Learned estimates of DFT results.

formula	symmetry	system	theory	remark	result
La3N4Zr	No. 152	-	ML-r2SCAN	-	E_f -1.61 eV/atom
B3Fe20InP4	No. 123	-	ML-r2SCAN	-	bulk modulus 164 GPa
amorphous Y69Zr31 oxide	-	-	ML-r2SCAN with HSE06's shift	a learned potential made the glass; this method failed a lab check	estimated Tauc gap 5.28 eV
P2SeY3	No. 164	(10-12) surface	an ML model of the study of adsorption in HSE06+D4 (starting from r2SCAN's structures)	-	energy change on hydrogen adsorption using the HSE06 hybrid functional with Grimme's D4 dispersion 0.28 eV
Fm-3m CaF2 (111) on I-4 Cu2ZnSnS4 (001)	-	-	ML-r2SCAN+rVV10 with HSE06 band edges	-	band offset VBM(CaF2) − VBM(Cu2ZnSnS4) -4.94 eV
Pb in Ru at 700 K	-	-	ML-r2SCAN	-	intergranular segregation free energy -1.00 eV
TaB on AlSb(110)	-	-	ML-r2SCAN with HSE06 band edges	this method failed a lab check	n-type SBH 0.83 eV
Ti solute in hcp Co at 750 K	-	-	ML-r2SCAN	-	intergranular segregation free energy -0.31 eV